compound	symmetry	system	theory	remark	result
junction between GaAs$_{0.5}$Sb$_{0.5}$ and AlAs$_{0.9375}$Sb$_{0.0625}$ (substrate: GaAs(001))	-	-	ML-HSE06 + spin-orbit coupling	this method failed a lab check	electron barrier from the first layer into the second -0.15 eV
zirconium silicon sulfide/1L-Bi$_2$Se$_3$ junction	-	-	ML-r2SCAN+rVV10 with HSE06 band edges	this method failed a lab check	electron barrier -0.51 eV
zirconium ditelluride/1L-Bi$_2$Te$_3$ junction	-	-	ML-r2SCAN+rVV10 with HSE06 band edges	this method failed a lab check	electron barrier -0.07 eV
Na$_4$FeNbO$_6$	C2, monoclinic	-	ML-r2SCAN+U	-	mean electron effective mass 19.8 electron masses
Sr$_2$Mg$_{13}$Hg$_6$P$_{14}$	C222$_1$, orthorhombic	-	ML-r2SCAN+rVV10, without spin-orbit coupling, over all directions	-	mean electron effective mass 0.222 electron masses
Sr$_2$MnO$_3$	C2/c, monoclinic	(10$\bar{1}$) facet	ML-r2SCAN+U	-	ionization potential 2.98 eV
Ag$_2$FeLuS$_4$	I$\bar{4}$2m, tetragonal	Ag vacancy (V$_{Ag}$) diffusion, ion charge: 1, path: the easiest	ML-HSE06 on a learned potential's paths	-	migration barrier 0.39 eV
junction between indium antimonide and In$_{0.625}$Al$_{0.375}$As$_{0.75}$P$_{0.25}$ (substrate: Al$_{0.3125}$Ga$_{0.6875}$Sb(001))	-	-	ML-HSE06 + spin-orbit coupling	this method failed a lab check	hole barrier from the first layer into the second 0.97 eV
CrAg$_6$Au$_5$	Cmmm, orthorhombic	(170) facet	ML-r²SCAN	-	adsorption energy of H by r2SCAN 0.01 eV
Sc8C4N	C2/m	-	ML-PBEsol	-	formation energy -0.76 eV per atom
scandium digermanide (010) [Cmcm]/silicon(100) [Fd$\bar{3}$m] interface, coincidence cell 4	-	-	ML-r2SCAN+rVV10 with HSE06 band edges	this method failed a lab check	electron barrier 0.46 eV
LiInSnGeN$_4$	Pc, monoclinic	-	ML-TASK	-	estimated band gap 2.19 eV
HgGa$_4$P$_4$Se	R3m, rhombohedral	Zn$_{Ga}$	ML-HSE06	further charges may be stable	transition level above valence band (0/-1) 0.01 eV
alumina covered by Cu$_3$Pb	-	-	ML-r²SCAN	a learned potential made the glass	unrelaxed work of separation 0.33 J/m²
CsBi(SO4)2	C2/m	-	ML-r2SCAN+U	without LO-TO splitting	highest zone-center phonon frequency 1273 cm⁻¹
Li$_3$Zn$_2$SbO$_6$	C2/m, monoclinic	F$_{O}$	ML-HSE06	further charges may be stable	transition level above valence band (+1/0) 4.04 eV